Estimates for ideal, clean interfaces

α-Al (111)/cubic PdCu3 (110) junction | surrogate r²SCAN+rVV10 | work of separation: 3.4 J/m²